# Surrogate-model predictions for known or invented materials

Compound & Space group & Case & Method & Remark & Result \\
\hline
HfZr3C4 & P3m1, no. 156 & - & ML-GGA-PBEsol & - & room-temperature resistivity 18.5 μΩ-cm \\
Sc3SiB6 & Imma, no. 74 & - & ML-r²SCAN & - & rigidity modulus 162 GPa \\
RbAlO2 & Fd-3m & at 300 K & ML-r²SCAN & - & monoisotopic lattice thermal conductivity 2.51 W m-1 K-1 \\
La3CrS6 & P2/m, no. 10 & - & ML-r2SCAN+rVV10 & - & estimated band gap 0.86 eV \\
monoclinic Cd3TeO6 & - & - & ML-HSE06 & - & electronic dielectric constant 4.14 \\
BaSn3S4 & R-3m, no. 166 & - & ML-HSE06 & - & estimated band gap 0.58 eV \\
amorphous Zn-Sn-In-Ta-O (cation ratio Zn:Sn:In:Ta = 38:34:20:8) & - & - & ML-r²SCAN & a learned potential made the glass & DC dielectric constant 15.7 \\
Mg5Se4S & R3m & (11-20) surface & ML-r2SCAN+rVV10 & - & ionization potential 6.42 eV \\
Ag2ZnGeTe3S & Cm & Te vacancy, in the growth that favours it most & ML-r2SCAN+rVV10 with HSE06 band edges & further charges may be stable & defect formation energy at mid-gap 1.55 eV \\
amorphous SiO2/HfO2 with an oxide layer of 75% C and 25% Be & - & - & ML-r²SCAN & a learned potential made the glass; this method failed a lab check; the HfO2 is largely crystalline & gate threshold voltage shift -0.365 V \\
HoTl(111) grown on RuB2(100) & - & - & ML-r2SCAN+rVV10 & this method failed a lab check & ideal work of separation (W_sep) 2.99 J/m^2 \\
RhSbO4 & I41md, no. 109 & (100) surface plane, from the bulk band edges & ML-HSE06 & - & ionization potential 7.55 eV \\
Rb2TiCo4GeSb5 & P4/nmm & - & ML-LDA & - & heat of formation -0.29 eV atom⁻¹ \\
a-Ga0.8P0.2O1.7/GaN & - & - & ML-r2SCAN with hybrid band edges & a learned potential made the glass; this method failed a lab check & electron injection barrier 1.32 eV \\
Sr2Pd2Bi & Fmm2, no. 42 & (100) surface plane & ML-r²SCAN & - & electron work function 3.01 eV \\
Sr2FeB3O8 & P21 & - & ML-HSE06 & - & electronic dielectric constant 3.04 \\